Surrogate-model predictions

ML-HSE06 run on monoclinic HfO2, silicon substituting for hafnium beside sodium on the hafnium site finished: reaction energy gain for Na_Hf(-3) + Si_Hf(0) → Na_Hf–Si_Hf(-3) = 1.05 eV
estimated HSE06 run on rutile SnO2 [P42/mnm], Al on Sn's site next to Li on Sn's site (remark: shallow levels aren't counted) finished: transition level above valence band (-2/-3) = 1.92 eV
estimated HSE06 run on α-Al2O3, Ti_Al substitutional defect as a nearest neighbour of the Sn-on-Al substitution (remark: shallow levels aren't counted) finished: energy of the -1/-2 transition above the valence band top = 6.77 eV
estimated HSE06 run on cubic BAs [F-43m], As on B's site next to O on As's site finished: binding energy associated with As_B(+1) + O_As(0) → As_B–O_As(+1) = 2.49 eV
estimated HSE06 run on tetragonal SrTiO3 [I4/mcm], complex of the S-on-O substitution and Ga at a site normally held by Ti at nearest-neighbour separation (remark: shallow levels aren't counted) finished: ε(+6/+5) above the valence band maximum = 0.22 eV
surrogate HSE06 run on diamond-cubic Ge [Fd-3m], complex of a B_Ge substitution and an extra, interstitial Cl atom finished: charge-conserving binding energy for B_Ge(-1) + Cl_i(+1) → B_Ge–Cl_i(0) = 0.67 eV
ML-HSE06 run on Si (silicon), vanadium interstitial adjacent to a substitutional arsenic impurity finished: binding energy of the complex (positive = bound) for neutral pair from neutral constituents = 0.49 eV
estimated HSE06 run on rutile GeO2, P_O substitution next to tellurium on the oxygen site finished: pair binding energy (P_O(+1) + Te_O(+1) → P_O–Te_O(+2)) = 1.83 eV
ML-predicted r2SCAN run on TaC [Fm-3m], Te hopping via vacancies, rock-salt, on C's site, paired with a vacancy of C finished: migration energy = 4.48 eV
estimated HSE06 run on WSe2 [P63/mmc], Br migration by the interstitial mechanism, bulk 2H, charge -1 finished: hopping barrier for long-range diffusion = 1.16 eV
surrogate HSE06 run on 4H-SiC, Au_Si–V_Si pair in charge state -1 finished: migration barrier = 4.59 eV
surrogate HSE06 run on monoclinic ZrO2, Ga substituting for Zr adjacent to substitutional Li on the Zr site (remark: shallow levels aren't counted) finished: ε(-2/-4) − E_V = 2.16 eV
ML-estimated HSE06 run on bixbyite Sc2O3, lanthanum replacing a scandium atom paired with an extra, interstitial cobalt atom finished: fixed-charge binding energy for La_Sc(0) + Co_i(0) → La_Sc–Co_i(0) = 0.3 eV
estimated HSE06 run on hexagonal La2O3, C on the La sublattice as a nearest neighbour of a vacancy on the La sublattice (remark: shallow levels aren't counted) finished: transition level above valence band (0/-2) = 1.49 eV
surrogate HSE06 run on w-AlN, Lu on Al's site next to Na on Al's site (remark: shallow levels aren't counted) finished: transition level above valence band (+2/+1) = 0.01 eV
surrogate r2SCAN run on BeO [P63mc], Ge migration by the vacancy mechanism, wurtzite, on Be's site, paired with a vacancy of Be, charge -2 finished: energy barrier for diffusion (excluding formation) = 2.24 eV
ML-HSE06 run on rutile TiO2 [P42/mnm], substitutional Te on the O site adjacent to substitutional Sn on the Ti site finished: energy lowering upon pairing, Sn_Ti(0) + Te_O(+2) → Sn_Ti–Te_O(+2) = -0.05 eV
ML-HSE06 run on Hf0.5Zr0.5O2 in hafnia's polar orthorhombic form, with Hf and Zr in alternate (001) planes, Na_Hf-Sr_Zr complex (remark: shallow levels aren't counted) finished: ε(-3/-5) − E_V = 2.12 eV
ML-predicted HSE06 run on rhombohedral LaAlO3, Sn at a site normally held by La as a nearest neighbour of a single Ga atom replacing La finished: neutral-state association energy = 0.22 eV
surrogate HSE06 run on SiGe, ordered as zinc blende (the real alloy is random), magnesium at a silicon site paired with a potassium interstitial finished: Fermi-level-dependent binding energy at the conduction band's bottom = 0.88 eV
ML-estimated r2SCAN run on HfSiO4 [I41/amd], interstitial Bi diffusion, zircon-type, charge +5 finished: kinetic barrier to long-range diffusion = 1.98 eV
ML-predicted r2SCAN run on LiTaO3, B atom at an interstitial site, q = -1, rhombohedral finished: kinetic barrier to long-range diffusion = 1.34 eV
ML-HSE06 run on zinc-blende GaAs [F-43m], O replacing an As atom paired with a Cl_i interstitial finished: binding energy evaluated at the valence band's top = 0.68 eV
ML-predicted r2SCAN run on ZnSe [F-43m], migration of interstitial sulfur, zinc-blende, charge 0 finished: energy barrier for diffusion (excluding formation) = 0.61 eV